* ZnO/Al0.3125Ga0.6875N heterojunction, strained to GaN (0001): ML-HSE06 with spin–orbit coupling (remark: this method failed a lab check) conduction-band offset (second layer minus the first layer) 0.73 eV
* InP/In0.5625Ga0.4375As0.375P0.625 heterojunction, strained to In0.0625Al0.8125Ga0.125As0.9375Sb0.0625 (001): ML-HSE06 with spin–orbit coupling (remark: this method failed a lab check) conduction-band offset (second layer minus the first layer) 0.05 eV
* Ge0.875Sn0.125/GaAs0.9375P0.0625 heterojunction, strained to Ge (110): ML-HSE06 with spin–orbit coupling (remark: this method failed a lab check) conduction-band offset (second layer minus the first layer) 0.22 eV
* In0.125Al0.875As0.5Sb0.5/Hg0.5Zn0.5Se heterojunction, strained to InP (001): ML-HSE06 with spin–orbit coupling (remark: this method failed a lab check) conduction-band offset (second layer minus the first layer) -1.25 eV
* Al0.8125Ga0.1875Sb/InAs0.125P0.875 heterojunction, strained to InP (001): ML-HSE06 with spin–orbit coupling (remark: this method failed a lab check) conduction-band offset (second layer minus the first layer) -0.63 eV
* GaAs0.5625P0.4375/AlAs0.375P0.625 heterojunction, strained to GaP0.375Sb0.625 (001): ML-HSE06 with spin–orbit coupling (remark: this method failed a lab check) conduction-band offset (second layer minus the first layer) -0.13 eV
* In0.4375Al0.5625As/In0.375Al0.625As heterojunction, strained to GaAs (001): ML-HSE06 with spin–orbit coupling (remark: this method failed a lab check) conduction-band offset (second layer minus the first layer) 0.04 eV
* GaAs0.125P0.875/Al0.8125Ga0.1875As0.625P0.375 heterojunction, strained to GaAs (001): ML-HSE06 with spin–orbit coupling (remark: this method failed a lab check) conduction-band offset (second layer minus the first layer) -0.06 eV
* Hg0.625Zn0.375Se/MgSe0.625Te0.375 heterojunction, strained to GaSb (110): ML-HSE06 with spin–orbit coupling (remark: this method failed a lab check) conduction-band offset (second layer minus the first layer) 1.72 eV
* CdS/AlP heterojunction, strained to ZnSe (001): ML-HSE06 with spin–orbit coupling (remark: this method failed a lab check) conduction-band offset (second layer minus the first layer) 0.50 eV
* In0.125Al0.5Ga0.375As/In0.25Al0.5Ga0.25As0.875P0.125 heterojunction, strained to GaAs (001): ML-HSE06 with spin–orbit coupling (remark: this method failed a lab check) conduction-band offset (second layer minus the first layer) -0.05 eV
* AlN/In0.0625Ga0.9375N on Al0.1875Ga0.8125N(0001): ML-HSE06 with spin–orbit coupling (remark: this method failed a lab check) conduction-band offset (second layer minus the first layer) -1.56 eV
* AlP/Al0.1875Ga0.8125As heterojunction, strained to GaP (001): ML-HSE06 with spin–orbit coupling (remark: this method failed a lab check) conduction-band offset (second layer minus the first layer) 0.56 eV
* In0.875Ga0.125As0.375P0.625/Zn0.4375Cd0.5625Se on InP(001): ML-HSE06 with spin–orbit coupling (remark: this method failed a lab check) conduction-band offset (second layer minus the first layer) 0.09 eV
* Si0.34375Ge0.65625/Si heterojunction, strained to Si0.25Ge0.75 (001): ML-HSE06 with spin–orbit coupling (remark: this method failed a lab check) conduction-band offset (second layer minus the first layer) -0.60 eV
* Zn0.125Mg0.875S0.6875Se0.3125/Zn0.5Mg0.5Se0.625Te0.375 on Zn0.5Mg0.5Se(001): ML-HSE06 with spin–orbit coupling (remark: this method failed a lab check) conduction-band offset (second layer minus the first layer) -0.08 eV
* In0.875Ga0.125As0.1875P0.8125/Al0.875Ga0.125As0.3125Sb0.6875 heterojunction, strained to In0.8125Al0.1875As (001): ML-HSE06 with spin–orbit coupling (remark: this method failed a lab check) conduction-band offset (second layer minus the first layer) 0.85 eV
* In0.3125Al0.6875As/Hg0.5Zn0.5Se heterojunction, strained to InP (001): ML-HSE06 with spin–orbit coupling (remark: this method failed a lab check) conduction-band offset (second layer minus the first layer) -1.13 eV
* Al0.8125Ga0.1875As/ZnS0.625Te0.375 heterojunction, strained to Ge (110): ML-HSE06 with spin–orbit coupling (remark: this method failed a lab check) conduction-band offset (second layer minus the first layer) -0.13 eV
* Al0.0625Ga0.9375Sb/Hg0.0625Cd0.9375Se heterojunction, strained to GaP (001): ML-HSE06 with spin–orbit coupling (remark: this method failed a lab check) conduction-band offset (second layer minus the first layer) -0.60 eV
* Cd0.4375Mg0.5625S0.9375Se0.0625/In0.375Al0.1875Ga0.4375As on GaAs(110): ML-HSE06 with spin–orbit coupling (remark: this method failed a lab check) conduction-band offset (second layer minus the first layer) -0.02 eV
* GaAs0.3125P0.6875/AlAs0.75P0.25 heterojunction, strained to GaAs (001): ML-HSE06 with spin–orbit coupling (remark: this method failed a lab check) conduction-band offset (second layer minus the first layer) -0.20 eV
* Si0.03125Ge0.96875/Al0.6875Ga0.3125As0.6875P0.3125 on Si0.25Ge0.75(001): ML-HSE06 with spin–orbit coupling (remark: this method failed a lab check) conduction-band offset (second layer minus the first layer) -0.06 eV
* In0.25Ga0.75As/InAs0.9375P0.0625 on InP(001): ML-HSE06 with spin–orbit coupling (remark: this method failed a lab check) conduction-band offset (second layer minus the first layer) -0.20 eV
* In0.625Al0.375P/Si0.25Ge0.75 on GaAs(001): ML-HSE06 with spin–orbit coupling (remark: this method failed a lab check) conduction-band offset (second layer minus the first layer) -0.27 eV
* GaAs0.75P0.25/Al0.1875Ga0.8125As heterojunction, strained to GaAs (001): ML-HSE06 with spin–orbit coupling (remark: this method failed a lab check) conduction-band offset (second layer minus the first layer) -0.02 eV
* In0.125Ga0.875As/Ge heterojunction, strained to GaAs (001): ML-HSE06 with spin–orbit coupling (remark: this method failed a lab check) conduction-band offset (second layer minus the first layer) 0.14 eV
* AlP0.125Sb0.875/In0.125Al0.625Ga0.25As0.5Sb0.5 heterojunction, strained to InP (001): ML-HSE06 with spin–orbit coupling (remark: this method failed a lab check) conduction-band offset (second layer minus the first layer) 0.15 eV
* InAs0.375P0.625/In0.0625Al0.8125Ga0.125As heterojunction, strained to GaSb (001): ML-HSE06 with spin–orbit coupling (remark: this method failed a lab check) conduction-band offset (second layer minus the first layer) 0.57 eV
* GaAs/Au heterojunction, strained to Al0.25Ga0.75P (001): ML-HSE06 with spin–orbit coupling (remark: this method failed a lab check) conduction-band offset (second layer minus the first layer) -0.54 eV
* AlAs0.75P0.25/Si0.65625Ge0.34375 heterojunction, strained to GaP (001): ML-HSE06 with spin–orbit coupling (remark: this method failed a lab check) conduction-band offset (second layer minus the first layer) 0.15 eV
* In0.1875Ga0.8125As0.1875Sb0.8125/Al0.75Ga0.25Sb on InAs(001): ML-HSE06 with spin–orbit coupling (remark: this method failed a lab check) conduction-band offset (second layer minus the first layer) 0.69 eV